Values estimated by a neural network (not calculations).

Compound; Space group; Case; Functional; Migration barrier [eV]
BInO₃; P6₃cm; V_B migration, ion charge: 3, path: the easiest; ML-r²SCAN on a learned potential's paths; 2.3
ordered Zr₀.₂₅Ti₀.₇₅NiO₃; Fd3̄m; Niᵢ diffusion, ion charge: 2, path: the easiest; ML-r²SCAN on a learned potential's paths; 1.5